compound & space group & method & remark & result \\
\hline
Ca2Be3HgNiS7 & P1 & ML-r2SCAN meta-GGA & - & μ$_{0M}$ 0.003 T \\
TaAg & Amm2 & ML-r2SCAN meta-GGA & - & dip reflectivity R$_{dip}$ 49.8 % \\
Au4In2Ge & P-1 & ML-r2SCAN meta-GGA & - & cohesive energy including spin-orbit coupling 3.30 eV per atom \\
Mg$_8$Mn$_3$In$_{12}$Ga$_2$Cu$_{10}$ & I$\bar{4}$m2 & ML-r2SCAN meta-GGA & - & μ$_{0M}$ 0.025 T \\
La$_2$Co$_3$Ru & Cm & ML-r2SCAN meta-GGA & - & E 59 GPa \\
LaNd3Ga4O12 & Pm & ML-HSE06 hybrid DFT & 4f levels left out & estimated minimum vertical band gap in the presence of SOC 5.59 eV \\
BaAg2ZrSe4 & I222 & ML-r2SCAN+rVV10 & - & density 5.70 g/cm3 \\
CsCuO2 & Cmcm & ML-HSE06 hybrid DFT & - & density 4.18 g/cm3 \\
C$_{10}$H$_{10}$Cl$_4$O & Cc & ML-r2SCAN+rVV10 & - & estimated direct band gap 3.92 eV \\
As$_3$CdNa$_2$SrTe$_2$ & P$\bar{1}$, #2 & ML-r2SCAN meta-GGA & - & density 4.67 g/cm3 \\
amorphous Hf51Zr31Si12Al6 oxide & - & ML-r2SCAN+rVV10 & a learned potential made the glass & mean nearest-neighbour bond distance 2.062 angstrom \\
RaCr(PO$_4$)$_2$ & C2/m & ML-HSE06 hybrid DFT & - & estimated direct band gap 1.69 eV \\